Approximate values: calculated results with some random noise added.

Method: approximate DFT (r2SCAN); property: free energy of segregation to grain boundaries; structure: the Ag(Ta) alloy at 500 K; value: -0.14 eV.
Based on approximate DFT (r2SCAN), the free energy of segregation to grain boundaries for N in Ag at 400 K is estimated at -0.40 eV.
Estimated free energy of segregation to grain boundaries for the Cu(Sc) alloy at 850 K (approximate DFT (r2SCAN)): about -0.74 eV.
Modelling Au solute in hcp Co at 650 K with approximate DFT (r2SCAN), one finds that the free energy of segregation to grain boundaries is about -0.10 eV.
